| Compound | Space group | System | Theory | Remark | Result |
|---|---|---|---|---|---|
| Si(SeO3)2 | P21/c | O vacancy, in the growth that favours it most | ML-r2SCAN with HSE06 band edges | further charges may be stable | formation energy with the Fermi level at midgap 2.13 eV |
| Be2CdS5Zn2 | P1, triclinic | phosphorus at the sulfur position (P_S) | an ML model of the study of a defect (r2SCAN+rVV10, against HSE06's band edges, with one trapped carrier's self-interaction removed) | further charges may be stable | defect formation enthalpy at mid-gap E_F under the growth conditions most favourable to the defect 0.68 eV |
| Al2GeO4F2 | Pnma | Cl on O's site, in the growth that favours it most | ML-r2SCAN with HSE06 band edges | further charges may be stable | formation energy with the Fermi level at midgap 2.31 eV |
| BaP3Pt2 | P21/c, monoclinic | carbon at the phosphorus position (C_P), in the growth that favours it most | ML-r2SCAN with HSE06 band edges | further charges may be stable | formation energy with the Fermi level at midgap 2.11 eV |
| PtP2 (platinum diphosphide) | Pa-3, cubic | selenium at the phosphorus position (Se_P), in the growth that favours it most | ML-r2SCAN with HSE06 band edges | further charges may be stable | formation energy with the Fermi level at midgap 0.62 eV |
| Tm2SiO5 | P21/c | interstitial Cl | an ML model of the study of a defect (r2SCAN, against HSE06's band edges) | further charges may be stable | defect formation enthalpy at mid-gap E_F under the growth conditions most favourable to the defect 2.98 eV |
| ordered InAs0.75P0.25 | P-43m, cubic | manganese interstitial (Mn_i) | an ML model of the study of a defect (r2SCAN+rVV10, against HSE06's band edges) | further charges may be stable | defect formation enthalpy at mid-gap E_F under the growth conditions most favourable to the defect 0.91 eV |
| AlLa3MgTe7 | P-1, triclinic | tellurium vacancy (V_Te), in the growth that favours it most | ML-r2SCAN with HSE06 band edges | further charges may be stable | formation energy with the Fermi level at midgap 1.68 eV |
| NaLiBi2Se4 | R-3m | Li vacancy, in the growth that favours it most | ML-r2SCAN+rVV10 with HSE06 band edges | further charges may be stable | formation energy with the Fermi level at midgap -0.07 eV |
| As2Te3 (arsenic telluride) | C2/m, monoclinic | chlorine interstitial (Cl_i) | an ML model of the study of a defect (r2SCAN+rVV10, against HSE06's band edges) | further charges may be stable | defect formation enthalpy at mid-gap E_F under the growth conditions most favourable to the defect 1.50 eV |
| SiS2 (silicon disulfide) | I213, cubic | interstitial sulfur (S_i), in the growth that favours it most | ML-r2SCAN with HSE06 band edges | further charges may be stable | formation energy with the Fermi level at midgap 0.97 eV |
| BeMg3Se4 | P-43m, cubic | cobalt at the magnesium position (Co_Mg), in the growth that favours it most | ML-r2SCAN+rVV10 with HSE06 band edges | further charges may be stable | formation energy with the Fermi level at midgap 0.27 eV |
| CdMg2S2Se | Cmc21, orthorhombic | hydrogen interstitial (H_i) | an ML model of the study of a defect (r2SCAN+rVV10, against HSE06's band edges) | further charges may be stable | defect formation enthalpy at mid-gap E_F under the growth conditions most favourable to the defect 1.64 eV |
| Ca3GaNa3P4 | P63mc, hexagonal | silicon at the phosphorus position (Si_P) | an ML model of the study of a defect (r2SCAN, against HSE06's band edges) | further charges may be stable | defect formation enthalpy at mid-gap E_F under the growth conditions most favourable to the defect 1.34 eV |
| Ba2Sn | Pnma, orthorhombic | arsenic at the tin position (As_Sn), in the growth that favours it most | ML-r2SCAN with HSE06 band edges | further charges may be stable | formation energy with the Fermi level at midgap -0.03 eV |
| In2O4Sn | P21/c, monoclinic | oxygen vacancy (V_O), in the growth that favours it most | ML-r2SCAN with HSE06 band edges | further charges may be stable | formation energy with the Fermi level at midgap 0.70 eV |
| CdCu2GeS2Se2 | C2, monoclinic | antimony at the germanium position (Sb_Ge) | an ML model of the study of a defect (r2SCAN, against HSE06's band edges) | further charges may be stable | defect formation enthalpy at mid-gap E_F under the growth conditions most favourable to the defect 1.21 eV |
| ordered Sn0.75Ge0.25Se | Pm, monoclinic | bromine at the selenium position (Br_Se), in the growth that favours it most | ML-r2SCAN+rVV10 with HSE06 band edges | further charges may be stable | formation energy with the Fermi level at midgap 0.60 eV |
| CsCuO3Zr | P4/mcc, tetragonal | magnesium at the copper position (Mg_Cu) | an ML model of the study of a defect (r2SCAN, against HSE06's band edges) | further charges may be stable | defect formation enthalpy at mid-gap E_F under the growth conditions most favourable to the defect 2.26 eV |
| CsZnBP2O8 | P-1 | Zn vacancy, in the growth that favours it most | ML-r2SCAN with HSE06 band edges | further charges may be stable | formation energy with the Fermi level at midgap 1.41 eV |
| P2O5 (phosphorus pentoxide) | Fdd2, orthorhombic | copper interstitial (Cu_i), in the growth that favours it most | ML-r2SCAN with HSE06 band edges | further charges may be stable | formation energy with the Fermi level at midgap 1.52 eV |
| La4Ti2O7S3 | I41/amd | Cl on S's site, in the growth that favours it most | ML-r2SCAN with HSE06 band edges | further charges may be stable | formation energy with the Fermi level at midgap -0.75 eV |
| Au3CsK2Sb2 | R-3m, rhombohedral | tellurium interstitial (Te_i) | an ML model of the study of a defect (r2SCAN+rVV10, against HSE06's band edges) | further charges may be stable | defect formation enthalpy at mid-gap E_F under the growth conditions most favourable to the defect 1.91 eV |
| ClGdMoO4 | C2/m, monoclinic | interstitial oxygen (O_i), in the growth that favours it most | ML-r2SCAN with HSE06 band edges | further charges may be stable | formation energy with the Fermi level at midgap 2.92 eV |
| AlCLaO | P63mc, hexagonal | aluminum vacancy (V_Al), in the growth that favours it most | ML-r2SCAN with HSE06 band edges | further charges may be stable | formation energy with the Fermi level at midgap 4.14 eV |
| AsNa2O6V | P-1, triclinic | strontium at the sodium position (Sr_Na), in the growth that favours it most | ML-r2SCAN with HSE06 band edges | further charges may be stable | formation energy with the Fermi level at midgap -0.09 eV |
| ZnInAlO4 | Cmcm | Fe on In's site, in the growth that favours it most | ML-r2SCAN with HSE06 band edges | further charges may be stable | formation energy with the Fermi level at midgap 0.48 eV |
| AlHg2KTe4 | C2221, orthorhombic | potassium vacancy (V_K), in the growth that favours it most | ML-r2SCAN with HSE06 band edges | further charges may be stable | formation energy with the Fermi level at midgap 0.35 eV |
| BaSiO3 | P21/c | interstitial P | an ML model of the study of a defect (r2SCAN, against HSE06's band edges) | further charges may be stable | defect formation enthalpy at mid-gap E_F under the growth conditions most favourable to the defect 3.50 eV |
| HfSnO4 | Cmmm | Mg on O's site, in the growth that favours it most | ML-r2SCAN with HSE06 band edges | further charges may be stable | formation energy with the Fermi level at midgap 2.51 eV |
| YVO4 (yttrium orthovanadate) | P2/c, monoclinic | oxygen vacancy (Vac_O), in the growth that favours it most | ML-r2SCAN with HSE06 band edges | further charges may be stable | formation energy with the Fermi level at midgap -0.62 eV |
| AlCu2GaTe4 | I-4, tetragonal | magnesium at the aluminum position (Mg_Al), in the growth that favours it most | ML-r2SCAN+rVV10 with HSE06 band edges | further charges may be stable | formation energy with the Fermi level at midgap -0.04 eV |